Estimates for ideal, clean interfaces

Formula, Functional, Remark, Ideal work of separation [J/m2]
HfTe₃ (001) [P2₁/m]/GaSe (0001) [P6₃/mmc] stack, ML-predicted r2SCAN+rVV10, this method failed a lab check: work of separation, 0.2
YB₁₂ (110) [Fm3̄m]/GaN (110) [F4̄3m] stack, ML-predicted r2SCAN+rVV10, this method failed a lab check: work of separation, 3.4
NbTe₂ (201̄) [C2/m]/MoS₂ (0001) [P6₃/mmc] stack, ML-predicted r2SCAN+rVV10, this method failed a lab check: work of separation, 0.3
PdSb₂ (100) [Pa3̄]/V₅Si₃ (100) [I4/mcm] stack, ML-predicted r2SCAN+rVV10, -, 2.8
LaVO₄ (010) [P2₁/c]/CaO (100) [Fm3̄m] stack, ML-predicted r2SCAN+rVV10, -, 0.7
K (110) on a ζ-Fe2N-type Mo₂C (111) substrate, ML-predicted r2SCAN+rVV10, "this method has passed no lab check, and failed one on pairs that react", 1
Hf₃Al₃C₅ (0001) [P6₃/mmc]/LiZn (111) [Fd3̄m] stack, ML-predicted r2SCAN+rVV10, -, 1.9
In(101) on Mo2N(101) (anti-anatase structure), ML-predicted r2SCAN+rVV10, "this method has passed no lab check, and failed one on pairs that react", 2.2
TiN (100) [Fm3̄m]/CaCrO₄ (101) [I4₁/amd] stack, ML-predicted r2SCAN+rVV10, this method failed a lab check: work of separation, 1.6
Fm-3m RbH(110) on Fddd Sc2Te3(001), ML-predicted r2SCAN+rVV10, -, 0.9
LaLuO₃ (001) [Pnma]/ScF₃ (110) [Pm3̄m] stack, ML-predicted r2SCAN+rVV10, -, 2
Zr (101̄0) [P6₃/mmc]/TaON (100) [P2₁/c] stack, ML-predicted r2SCAN+rVV10, this method failed a lab check: work of separation, 3.1
Fm-3m TiC(100) on Fm-3m ThSe(100), ML-predicted r2SCAN+rVV10, -, 1.7
P-421m AgYTe2(100) on F-43m BP(100), ML-predicted r2SCAN+rVV10, -, 1.5
Pb(111) on Al-ended V2AlC(0001) (211 MAX structure), ML-predicted r2SCAN+rVV10, "this method has passed no lab check, and failed one on pairs that react", 1.4
TiRu (100) [Pm3̄m]/HgIn (112̄0) [R3̄m] stack, ML-predicted r2SCAN+rVV10, -, 3.2
Fd-3m HfMo2(110) on Fm-3m K2Se(110), ML-predicted r2SCAN+rVV10, this method failed a lab check: work of separation, 1.4
Ir (111) [Fm3̄m]/GaF₃ (011̄2) [R3̄c] stack, ML-predicted r2SCAN+rVV10, this method failed a lab check: work of separation, 0.7
P6/mmm LaGa2(10-12) on Pnma IrSi(011), ML-predicted r2SCAN+rVV10, -, 2.5
C2/m Ta2Te3(20-1) on Pa-3 PdAs2(100), ML-predicted r2SCAN+rVV10, -, 0.5
TaSi₂ (0001) [P6₄22]/NaInSe₂ (011̄2) [R3̄m] stack, ML-predicted r2SCAN+rVV10, this method failed a lab check: work of separation, 1
Pm-3m NbIr3(111) on Fm-3m Pt(100), ML-predicted r2SCAN+rVV10, -, 5.1
ScGe (111) [Cmcm]/Ru (101̄0) [P6₃/mmc] stack, ML-predicted r2SCAN+rVV10, -, 3.8
Mo₃Ga (100) [Pm3̄n]/W₂C (111) [Pbcn] stack, ML-predicted r2SCAN+rVV10, -, 5.1